Estimates for ideal, clean interfaces

- cubic CoAl(111) grown on hexagonal V2AlC(0001): ML-predicted r²SCAN+rVV10 interface separation energy 5.23 J m-2